Estimated by a model fitted to DFT

silicon, complex of an interstitial Fe atom and the Na_i defect at nearest-neighbour separation by ML-estimated HSE06 → complex binding energy with E_F at mid-gap -0.01 eV
quartz-type GeO2, nearest-neighbour configuration of the F_i defect and Cd on the Ge sublattice by ML-estimated HSE06 (remark: shallow levels aren't counted) → 0/-1 level, VBM-referenced 1.69 eV
ZB GaAs, Cd at a site normally held by Ga paired with the Li interstitial at nearest-neighbour distance by surrogate HSE06 → binding energy of the neutral pair 1.77 eV
α-Al2O3 (R-3c), substitutional Si on the O site directly beside substitutional Y on the Al site by ML-estimated HSE06 → fixed-charge binding energy (q = +6) 0.92 eV
β-SiC, nearest-neighbor pair of a S_C substitution and boron in place of one silicon atom by ML-estimated HSE06 → binding energy of the complex formed via B_Si(-1) + S_C(+2) → B_Si–S_C(+1) 2.1 eV
fluorite CaF2, extra, interstitial Be atom beside Sc at a Ca site by ML-HSE06 → binding energy for Sc_Ca(0) + Be_i(0) → Sc_Ca–Be_i(0) 0.56 eV
wurtzite AlN, interstitial H next to interstitial Na by ML-HSE06 → binding energy (attraction positive) for H_i(-1) + Na_i(+1) → H_i–Na_i(0) 0.93 eV
baddeleyite-type HfO2, Sn_Hf-Fe_i pair by ML-predicted HSE06 (remark: shallow levels aren't counted) → +1/0 level relative to the VBM 3.57 eV
Cu2O (Pn-3m), Mn_i in the +2 charge state, cuprite by ML-estimated r2SCAN → migration barrier 0.49 eV
wurtzite ZnO (P63mc), vacancy of Zn next to interstitial Cl by ML-HSE06 → neutral complex dissociation energy 4.16 eV
α-quartz SiO2 (P3221), Na at an interstitial site as a nearest neighbour of one Cu atom in place of a host Si atom by surrogate HSE06 → Fermi-level-dependent binding energy at mid-gap 2.92 eV
β-Ga2O3, Ga on the O sublattice with substitutional Ge on the Ga site as its nearest neighbour by surrogate HSE06 → binding energy with the Fermi level at the host's own trapped hole's level -1.48 eV
germanium, Al-on-Ge substitution with the Zn-on-Ge substitution as its nearest neighbour by ML-estimated HSE06 → binding energy (positive if they attract) (Fermi level at the conduction band's bottom) -0.93 eV
rhombohedral LaAlO3, Be at an Al site paired with Cl replacing an O atom by ML-HSE06 (remark: shallow levels aren't counted) → E(+4/+2) − E_VBM 0.16 eV
HfZrO4 (Pc), Lu atom occupying a Hf site paired with Lu replacing a Hf atom, an ordered alloy by surrogate HSE06 → fixed-charge binding energy for Lu_Hf(-1) + Lu_Hf(-1) → Lu_Hf–Lu_Hf(-2) -0.18 eV
c-BN, Mo on B's site next to Sc on B's site by ML-HSE06 (remark: shallow levels aren't counted) → position of the +3/+2 level above the VBM 1.04 eV
wurtzite BeO (P63mc), N on the O sublattice and the Be vacancy on neighbouring sites by estimated HSE06 (remark: shallow levels aren't counted) → 0/-1 level, VBM-referenced 2.65 eV
InGaZnO4 (P2/m), complex of O at a site normally held by In and one Be atom in place of a host Zn atom at nearest-neighbour separation, an ordered alloy by surrogate HSE06 → neutral complex dissociation energy 0.33 eV
HfSiO4 (I41/amd), complex of Fe occupying one Hf site and N occupying one O site at nearest-neighbour separation by ML-predicted HSE06 → association energy for Fe_Hf(0) + N_O(0) → Fe_Hf–N_O(0) 1.18 eV
monoclinic ZrO2, Sr on Zr's site next to Zn on Zr's site by surrogate HSE06 → defect-pair binding energy for Sr_Zr(0) + Zn_Zr(-1) → Sr_Zr–Zn_Zr(-1) 1.49 eV
ZnSe (F-43m), Mo migration by the interstitial mechanism, zinc-blende, charge +1 by estimated r2SCAN → migration barrier 0.66 eV
cubic Sc2O3 (Ia-3), carbon substituting for scandium next to fluorine replacing an oxygen atom by surrogate HSE06 → complex binding energy with E_F at the conduction band's bottom 2.25 eV
zinc-blende CdTe, Cl_Te-Fe_i pair by ML-HSE06 (remark: shallow levels aren't counted) → +3/+2 transition level relative to the CBM (downward) 1.43 eV
hexagonal GaN, complex of S in place of one N atom and an extra, interstitial C atom by ML-HSE06 (remark: shallow levels aren't counted) → transition level for +2/+1 relative to the VBM 1.12 eV
Si2N2O (Cmc21), interstitial Ga atoms in charge state +3, orthorhombic by surrogate r2SCAN → migration barrier 0.71 eV
MgO (Fm-3m), C_i defect immediately neighbouring a single Mg vacancy by surrogate HSE06 (remark: shallow levels aren't counted) → -1/-2 thermodynamic level (from VBM) 4.76 eV
bixbyite In2O3, substitutional N on the O sublattice next to Ti in place of one In atom by surrogate HSE06 (remark: shallow levels aren't counted) → +5/+4 thermodynamic level (from VBM) 0.61 eV